A fitted model's guesses:

With ML-DFT (r2SCAN), we obtain for HfFe<sub>3</sub>Sb<sub>9</sub> (space group C2/m, monoclinic) a Drude plasma energy ħΩ_p of 1.9 eV.
Calculations on the (111) surface plane of Cr23C6-type Al<sub>2</sub>Ni<sub>21</sub>B<sub>6</sub> with an ML model of the study of adsorption in HSE06 (starting from r2SCAN's structures) yield an adsorption energy E<sub>ads</sub> of CO calculated with the HSE06 hybrid functional of -1.9 eV.
With ML-r2SCAN+rVV10, we obtain for zirconium-arsenic-selenium glass (29 at.% Zr, 21 at.% As and 50 at.% Se) (remark: a learned potential made the glass) a volumetric mass density of 5.2 g/cc.
Calculations on Nb<sub>3</sub>Ga/BP(001) with ML-DFT (r2SCAN) yield an interfacial energy σ of 1.0 J/m².
With ML-DFT (r2SCAN), we obtain for Y4PSe2S (space group P2/m) a shear modulus of elasticity of 53 GPa.
With an ML model of the study of a defect (r2SCAN+rVV10, against HSE06's band edges), we obtain for substitutional P on the S site (P<sub>S</sub>) in C<sub>7</sub>H<sub>4</sub>S<sub>3</sub> (space group C2/c, monoclinic) (remark: further charges may be stable) a mid-gap defect formation energy in the most favourable chemical-potential limit of 1.7 eV.
With ML-r2SCAN+rVV10, we obtain for CuSb<sub>4</sub>Rh<sub>7</sub>SnSe<sub>11</sub> (space group P1, triclinic) a predicted electronic band gap of 0.1 eV.
Calculations on Al-Zn-In-O glass (cation ratio Al:Zn:In = 34:33:33) with ML-r2SCAN+rVV10 (remark: a learned potential made the glass) yield a volumetric mass density of 5.2 g/cc.